Estimates, from a fitted model

# ML-estimated static dielectric constant; ML-estimated fusion temperature [kelvins]; ML-estimated bulk modulus [GPa]; ML-estimated enthalpy of formation from the elements [eV per atom]
Ba2Ta0.08Nb0.92InSc0.036O6.05 (Fm-3m) is 30.2 2280 150 -2.96
Zn2B2O5 is 7.2 1336 110 -2.33
Ca0.29Sr0.71MnO3 (Pnma) is 39.0 1852 160 -2.56
SnCdAg2Te4 is 12.0 923 39 -0.23
KTa0.2Nb0.8O3 is 161 1590 120 -2.80
Ca0.72Sr0.28MnO3 is 36.3 1888 180 -2.57
Rb3Nd2B3O9 is 9.4 1451 63 -2.93
RbBe4SbS7 is 10.5 1235 34 -1.00